1. orthorhombic HgBa$_2$SbAs [Cmc2$_1$, #36]: ML-r2SCAN+rVV10 shifted to the HSE06 gap refractive index n (λ = 589 nm) 4.02
2. monoclinic Mg$_{11}$KFrSb$_6$As$_{14}$ [P2$_1$, #4]: ML-r2SCAN + SOC valence-band spin splitting Δ$_v$ 5.59 meV